Estimated by a model fitted to DFT

Al2O3 (space group R-3c), migration of interstitial Cr, corundum, charge +1
functional: ML-estimated r2SCAN
hopping barrier for long-range diffusion: 3.11 eV